Within ML-r²SCAN+rVV10, Ta<sub>2</sub>O<sub>5</sub>-HfO<sub>2</sub> glass (molar ratio 51.5:48.5) (remark: a learned potential made the glass) is found to have a Young's modulus of 105 GPa.
Within ML-r²SCAN, a tetragonal YPt<sub>2</sub>Al<sub>2</sub>(105) slab (I4/mmm) is found to have a surface energy of 1.48 J/m2.